formula & space group & method & remark & estimated energy gap [eV] \\
\hline
MgCeN$_2$ & I4$_1$/amd, #141 & ML-hybrid DFT (HSE06) & - & 2.30 \\
VMoO$_5$F & P$\bar{1}$, #2 & ML-hybrid DFT (HSE06) & - & 2.96 \\
Ir$_2$AgZn$_6$Sc & R$\bar{3}$m, #166 & ML-hybrid DFT (HSE06) & - & 0.00 \\
RbBa$_3$O(N$_3$)$_2$F$_3$ & C2/m, #12 & ML-hybrid DFT (HSE06) & - & 4.53 \\
Ba$_2$SnTe$_3$ & P$\bar{3}$m1, #164 & ML-evGW0 & - & 2.28 \\
CoKSiSe$_4$ & Cmcm, #63 & ML-DD-r²SCANH & - & 1.69 \\
BeAl4Se7 & P21 & ML-HSEsol & - & 3.41 \\
K$_2$Tl$_3$InBr$_6$ & C2/m, #12 & ML-hybrid DFT (HSE06) & - & 2.83 \\
Ho4GaGeBiSe7 & P3m1 & ML-hybrid DFT (HSE06) & 4f levels left out & 0.76 \\
Mg$_2$Mn$_3$O$_8$ & R$\bar{3}$m, #166 & ML-hybrid DFT (HSE06) & - & 3.40 \\
Be3(CrO3)(TiO3)(OH) & P21 & ML-hybrid DFT (HSE06) & - & 3.57 \\
Tl$_2$UZr$_2$Se$_6$ & C2/m, #12 & ML-hybrid DFT (HSE06) & - & 0.14 \\
In5O9 & P-1 & ML-hybrid DFT (HSE06) & - & 2.04 \\
GaAgV & P6$_3$mc, #186 & ML-hybrid DFT (HSE06) & - & 0.00 \\
Ti$_2$Nb$_3$Co$_4$CuSi$_5$ & I$\bar{4}$m2, #119 & ML-hybrid DFT (HSE06) & - & 1.01 \\
MgCd$_2$In$_2$As$_2$Te$_2$S & Imm2, #44 & ML-DD-r²SCANH with spin-orbit coupling & - & 1.19 \\
InAgF4 & P3 & ML-hybrid DFT (HSE06) & - & 3.08 \\
CsRb$_2$Ta$_3$Nb$_6$O$_{24}$ & Pna2$_1$, #33 & ML-hybrid DFT (HSE06) & - & 4.01 \\
AcGeSbO$_6$ & P$\bar{3}$1c, #163 & ML-hybrid DFT (HSE06) & - & 5.29 \\
YSe$_2$O$_3$F$_3$ & P31m, #157 & ML-hybrid DFT (HSE06) & - & 4.65 \\
K$_2$Mg$_3$SnAs$_4$ & Cm, #8 & ML-hybrid DFT (HSE06) & - & 0.51 \\
MnTaO2N & Cc & ML-hybrid DFT (HSE06) & - & 2.96 \\
MgBe$_4$Se$_2$S$_3$ & I$\bar{4}$, #82 & ML-G0W0 with spin-orbit coupling & - & 4.59 \\
AuMoF$_8$ & P2$_1$, #4 & ML-G0W0 with spin-orbit coupling & - & 3.87 \\
Ba$_5$ScCuSe$_6$S$_3$ & Pmn2$_1$, #31 & ML-hybrid DFT (HSE06) & - & 1.51 \\
Sb$_2$Se$_4$(WSe$_4$) & P$\bar{1}$, #2 & ML-hybrid DFT (HSE06) & - & 0.82 \\
Sc$_2$BiAsP$_6$ & Pca2$_1$, #29 & ML-hybrid DFT (HSE06) & - & 0.56 \\
C10H8IN3O4 & P21 & ML-hybrid DFT (HSE06) & - & 2.89 \\
Ca2TeSe & P4/mmm & ML-hybrid DFT (HSE06) & - & 2.41 \\
dibarium stannate (Ba$_2$SnO$_4$) & Fd$\bar{3}$m, #227 & ML-DD-r²SCANH & - & 4.37 \\
PBe$_2$GaS$_4$ & I$\bar{4}$, #82 & ML-DD-r²SCANH with spin-orbit coupling & - & 2.83 \\
Ba$_3$GaB$_5$As$_6$P$_2$ & C2, #5 & ML-evGW0 & - & 1.38 \\